Estimates for ideal, clean interfaces

Cu2GeTe3(010) on a Nb2Se(100) substrate by ML-predicted r2SCAN+rVV10 -> ideal work of separation (W_sep) 1.24 J m-2
I4/mcm CuAl2(211) on I4/mcm Ta2B(101) by ML-predicted r2SCAN+rVV10 -> ideal work of separation (W_sep) 4.21 J m-2
Hf2Si(211) on a HfSi2(021) substrate by ML-predicted r2SCAN+rVV10 -> ideal work of separation (W_sep) 3.24 J m-2
TiRe(100) on a Zr5Te4(100) substrate by ML-predicted r2SCAN+rVV10 -> ideal work of separation (W_sep) 3.05 J m-2
Fm-3m Au(110) on R-3m LaCuO2(01-12) by ML-predicted r2SCAN+rVV10 (remark: this method failed a lab check: work of separation) -> ideal work of separation (W_sep) 1.08 J m-2
Co2Si(100) on a ZrTe(11-20) substrate by ML-predicted r2SCAN+rVV10 -> ideal work of separation (W_sep) 3.48 J m-2
Cmcm BaPdS2(110) on R-3m Sr3P2O8(0001) by ML-predicted r2SCAN+rVV10 -> ideal work of separation (W_sep) 0.47 J m-2
YAg(110) on a BaAg5(11-21) substrate by ML-predicted r2SCAN+rVV10 -> ideal work of separation (W_sep) 1.83 J m-2
Pd(100) on a CuAlS2(101) substrate by ML-predicted r2SCAN+rVV10 (remark: this method failed a lab check: work of separation) -> ideal work of separation (W_sep) 1.88 J m-2
CoSi2(111) on an YOF(0001) substrate by ML-predicted r2SCAN+rVV10 (remark: this method failed a lab check: work of separation) -> ideal work of separation (W_sep) 0.62 J m-2
Co2B(211) on a LaPt2(111) substrate by ML-predicted r2SCAN+rVV10 -> ideal work of separation (W_sep) 3.16 J m-2
P63/mmc V2AlC(0001) on R-3 NiTiO3(0001) by ML-predicted r2SCAN+rVV10 (remark: this method failed a lab check: work of separation) -> ideal work of separation (W_sep) 3.43 J m-2